Estimated by a model fitted to DFT

{"compound": "SiC", "space_group": "F-43m", "system": "vacancy-mediated vanadium diffusion on the silicon sublattice, 3C, q = 0", "method": "ML-estimated HSE", "migration barrier [eV]": 5.25}
{"compound": "HfZrO4", "space_group": "Pc", "system": "Fe on Hf's site next to a vacancy of Zr, an ordered alloy", "method": "ML-HSE", "pair binding energy for Fe_Hf[2-] + V_Zr[4-] → (Fe_Hf–V_Zr)[6-] (positive = bound) [eV]": -0.91}
{"compound": "BN", "space_group": "F-43m", "system": "Be on B's site next to Nb on B's site", "method": "ML-estimated HSE", "pair binding energy for E_F at the CBM (positive = bound) [eV]": -0.18}
{"compound": "monoclinic HfO₂", "space_group": "P2₁/c", "system": "indium–yttrium complex (InHf–YHf)", "method": "estimated HSE", "pair binding energy for In_Hf[+] + Y_Hf[0] → (In_Hf–Y_Hf)[+] (positive = bound) [eV]": 0.99}
{"compound": "alpha-Al₂O₃", "system": "oxygen-site vacancy adjacent to a vanadium interstitial defect", "method": "estimated HSE", "remark": "shallow levels aren't counted", "(3+/2+) CTL below the CBM [eV]": 5.44}
{"compound": "alpha-quartz SiO2", "space_group": "P3221", "system": "P on O's site next to S on O's site", "method": "ML-estimated HSE", "pair binding energy for neutral defects (positive = bound) [eV]": 0.56}
{"compound": "c-In₂O₃", "system": "aluminum–iron complex (AlIn–FeIn)", "method": "ML-HSE", "remark": "shallow levels aren't counted", "(0/-) CTL above the VBM [eV]": 2.51}
{"compound": "zinc-blende GaSb", "system": "vacancy–manganese complex (V_Ga–Mnᵢ)", "method": "surrogate HSE", "pair binding energy for V_Ga[3-] + Mnᵢ[+] → (V_Ga–Mnᵢ)[2-] (positive = bound) [eV]": 1.38}
{"compound": "monoclinic ZrO₂", "system": "tin–vacancy complex (SnZr–VZr)", "method": "surrogate HSE", "pair binding energy for Fermi level at the host's own trapped hole's level (positive = bound) [eV]": 0.03}
{"compound": "CuAu-I ordered In₀.₅Ga₀.₅As", "system": "silver–hafnium complex (AgGa–HfGa), ordered alloy", "method": "surrogate HSE", "pair binding energy for Ag_Ga[-] + Hf_Ga[+] → (Ag_Ga–Hf_Ga)[0] (positive = bound) [eV]": 0.32}
{"compound": "wurtzite GaN", "system": "barium–silicon complex (BaGa–SiGa)", "method": "ML-HSE", "remark": "shallow levels aren't counted", "(+/0) CTL above the VBM [eV]": 0.74}
{"compound": "Si2N2O", "space_group": "Cmc21", "system": "In on Si's site next to a vacancy of O", "method": "surrogate HSE", "pair binding energy for E_F at midgap (positive = bound) [eV]": 1.3}
{"compound": "SnO", "space_group": "P4/nmm", "system": "beryllium hopping between interstitial positions, tetragonal, q = +2", "method": "estimated r²SCAN", "migration barrier [eV]": 0.74}
{"compound": "Si", "space_group": "Fd-3m", "system": "titanium hopping between interstitial positions, diamond-cubic, q = +2", "method": "ML-estimated r²SCAN", "migration barrier [eV]": 1.58}
{"compound": "monoclinic Ga₂O₃", "system": "chlorine–potassium complex (Clᵢ–Kᵢ)", "method": "ML-HSE", "pair binding energy for neutral defects (positive = bound) [eV]": 1.32}
{"compound": "zinc-blende Si₀.₅Ge₀.₅", "system": "silver–arsenic complex (AgSi–AsGe), ordered alloy", "method": "ML-predicted HSE", "pair binding energy for Ag_Si[0] + As_Ge[+] → (Ag_Si–As_Ge)[+] (positive = bound) [eV]": 0.54}